Estimated by a model fitted to DFT

Within estimated DFT-HSE06, titanium at a substitutional site next to bismuth at a substitutional site (TiSi–BiSi) in c-Si is found to have a binding energy (positive if they attract) (Bi_Si(+1) + Ti_Si(0) → Bi_Si–Ti_Si(+1)) of 0.21 eV. Within ML-DFT-HSE06, fluorine replacing nitrogen next to carbon replacing nitrogen (FN–CN) in zinc blende BN is found to have a binding energy (positive if they attract) (Fermi level at the valence band's top) of 0.64 eV. Within estimated DFT-HSE06, Ti on Al's site next to interstitial Fe in wurtzite AlN [P63mc] is found to have a binding energy (positive if they attract) (Ti_Al(+1) + Fe_i(+2) → Ti_Al–Fe_i(+3)) of -1.12 eV. Within ML-estimated DFT-HSE06, zirconium replacing indium next to selenium replacing phosphorus (ZrIn–SeP) in zinc blende InP is found to have a binding energy (positive if they attract) (between neutral defects) of -0.38 eV. Within ML-estimated DFT-HSE06, strontium replacing germanium next to aluminum replacing germanium (SrGe–AlGe) in tetragonal GeO<sub>2</sub> is found to have a binding energy (positive if they attract) (Al_Ge(-1) + Sr_Ge(-2) → Al_Ge–Sr_Ge(-3)) of -0.74 eV. Within ML-predicted DFT-HSE06, a carbon-on-silicon antisite defect next to bismuth replacing carbon (CSi–BiC) in 4H-SiC is found to have a binding energy (positive if they attract) (between neutral defects) of 2.13 eV. F on Ge's site next to interstitial O in zinc-blende SiGe [F-43m] (an ordered alloy) was studied in surrogate DFT-HSE06, where its binding energy (positive if they attract) (F_Ge(+3) + O_i(0) → F_Ge–O_i(+3)) equals 1.03 eV. Molybdenum replacing gallium next to calcium replacing gallium (MoGa–CaGa) in β-Ga<sub>2</sub>O<sub>3</sub> was studied in ML-DFT-HSE06, where its binding energy (positive if they attract) (Fermi level at the host's own trapped hole's level) equals 0.57 eV.